Surrogate-model predictions for possibly hypothetical materials (not simulated directly).

Task: estimate the ML-HSE06 hybrid DFT result for a N antisite on the In site (N_In) in monoclinic In₇BN₈ (Cm) (remark: further charges may be stable).
Answer: transition level ε(+1/0) measured from the VBM 1.00 eV

Q: What does ML-r2SCAN with HSE06 band edges give for La replacing In (La_In) in orthorhombic ordered In₀.₅Al₀.₅N (Pna2₁) (remark: further charges may be stable)?
A: The transition level ε(+1/0) measured from the VBM is 0.18 eV.

Q: What does ML-DD-RSH-CAM give for interstitial H in Y6Sc6TeSeO24 (R-3) (remark: further charges may be stable)?
A: The transition level ε(+1/0) measured from the VBM is 3.49 eV.

Q: What does ML-HSE06 hybrid DFT give for Fe replacing Mg (Fe_Mg) in rhombohedral MgCO₃ (R-3c) (remark: further charges may be stable)?
A: The transition level ε(+1/0) measured from the VBM is 2.31 eV.

Q: What does ML-r2SCAN with HSE06 band edges give for Zr on La's site in LiLaO2 (R-3m) (remark: further charges may be stable)?
A: The transition level ε(+1/0) measured from the VBM is 4.54 eV.

Q: What does ML-DD-RSH-CAM give for the Se self-interstitial (Seᵢ) in monoclinic Mg₄P₆N₁₂Se (C2/c) (remark: further charges may be stable)?
A: The transition level ε(+1/0) measured from the VBM is 2.02 eV.

Task: estimate the ML-r2SCAN with HSE06 band edges result for F replacing Se (F_Se) in cubic RhPSe (P2₁3) (remark: further charges may be stable).
Answer: transition level ε(+1/0) measured from the VBM 1.53 eV

Q: What does ML-HSE06 hybrid DFT give for Ce replacing In (Ce_In) in tetragonal ordered In₀.₅Ga₀.₅N (I-42d) (remark: further charges may be stable)?
A: The transition level ε(+1/0) measured from the VBM is 1.18 eV.